Values estimated by a neural network (not simulated directly).

1. CNi2Rh4Sc2 (I4/mmm): ML-r²SCAN volume-normalized absorption cross section of a small nanosphere in water (700–1350 nm) 4.04 μm²/μm³
2. CIrN5SrU3 (P4_2/mmc): ML-r²SCAN volume-normalized absorption cross section of a small nanosphere in water (700–1350 nm) 6.35 μm²/μm³
3. GaLaRhZn (F-43m): ML-r²SCAN volume-normalized absorption cross section of a small nanosphere in water (700–1350 nm) 5.16 μm²/μm³
4. AsPd3Sc4 (P4/mmm): ML-r²SCAN volume-normalized absorption cross section of a small nanosphere in water (700–1350 nm) 8.8 μm²/μm³
5. InMn2Sr (R-3m): ML-r²SCAN volume-normalized absorption cross section of a small nanosphere in water (700–1350 nm) 6.85 μm²/μm³
6. CGaTi3 (Pm-3m): ML-r²SCAN volume-normalized absorption cross section of a small nanosphere in water (700–1350 nm) 4.30 μm²/μm³
7. BaGeIr2Sr5 (P4/m): ML-r²SCAN+rVV10 volume-normalized absorption cross section of a small nanosphere in water (700–1350 nm) 7.52 μm²/μm³
8. Pd10ScZr (Pmmm): ML-r²SCAN volume-normalized absorption cross section of a small nanosphere in water (700–1350 nm) 4.02 μm²/μm³
9. Cu30In3Sc5Sn2 (R3m): ML-r²SCAN volume-normalized absorption cross section of a small nanosphere in water (700–1350 nm) 4.25 μm²/μm³
10. Zr2PtIr (Amm2): ML-r²SCAN volume-normalized absorption cross section of a small nanosphere in water (700–1350 nm) 5.51 μm²/μm³
11. Ag3Cr4MgPt2 (P-4m2): ML-r²SCAN volume-normalized absorption cross section of a small nanosphere in water (700–1350 nm) 4.73 μm²/μm³
12. Ge2Ir4P10Yb (C2/m): ML-r²SCAN volume-normalized absorption cross section of a small nanosphere in water (700–1350 nm) 2.77 μm²/μm³
13. Cu6Fe3LaSr2 (Cm): ML-r²SCAN volume-normalized absorption cross section of a small nanosphere in water (700–1350 nm) 5.47 μm²/μm³
14. ordered GeAs0.8P0.2 (I4/mmm): ML-r²SCAN volume-normalized absorption cross section of a small nanosphere in water (700–1350 nm) 2.74 μm²/μm³
15. FeN3Ta2 (P6_3/mmc): ML-r²SCAN volume-normalized absorption cross section of a small nanosphere in water (700–1350 nm) 5.21 μm²/μm³
16. Cu3ScSn2 (P4mm): ML-r²SCAN volume-normalized absorption cross section of a small nanosphere in water (700–1350 nm) 5.09 μm²/μm³